| compound | functional | interfacial dipole energy [eV] |
|---|---|---|
| ScAl3(100)/hexagonal MoTe2(0001) | ML-r2SCAN+rVV10 | -0.3 |
| Cc Cu2GeS3(010) on P63/mmc MoS2(0001) | ML-r2SCAN+rVV10 | 0.0 |
| Zr(0001)/PbSe(100) | ML-r2SCAN+rVV10 | 0.3 |
| tetragonal BaTiO3(110)/ZnTe(110) | ML-r2SCAN+rVV10 | -1.3 |